Surrogate-model predictions

Fm-3m LaMg3(100) on Fd-3m La2Sn2O7(100) was studied in ML-estimated r²SCAN+rVV10 (remark: this method failed a lab check: work of separation), where its work of separation per unit area equals 3.8 J/m2.

Within ML-estimated r²SCAN+rVV10, Fe (110)/Sc-terminated ScB₂ (112̄1) (aluminium diboride type) (remark: this method has passed no lab check, and failed one on pairs that react) is found to have an interface separation energy of 3.39 J/m2.

Ir (001)/TiSi₂ (010) (C49 structure) was studied in ML-estimated r²SCAN+rVV10 (remark: this method has passed no lab check, and failed one on pairs that react), where its interface separation energy equals 5.18 J/m2.

Within ML-estimated r²SCAN+rVV10, CuZn (110)/KCl (110) (rock salt type) (remark: this method failed a lab check: a work of adhesion's change between two substrates) is found to have an interface separation energy of 0.42 J/m2.

Within ML-estimated r²SCAN+rVV10, cubic Pd₃Sn (100)/tetragonal Pt₂Si (100) is found to have a work of separation per unit area of 3.45 J/m2.

hexagonal HfB₂ (101̄1)/cubic Li₃Sb (110) was studied in ML-estimated r²SCAN+rVV10 (remark: this method failed a lab check: work of separation), where its work of separation per unit area equals 1.88 J/m2.

Within ML-estimated r²SCAN+rVV10, cubic DyH₂ (111)/orthorhombic MoP₂ (021) is found to have a work of separation per unit area of 2.06 J/m2.

Within ML-estimated r²SCAN+rVV10, Pnma PdSi(101) on Cmcm LaRh(001) is found to have a work of separation per unit area of 2.55 J/m2.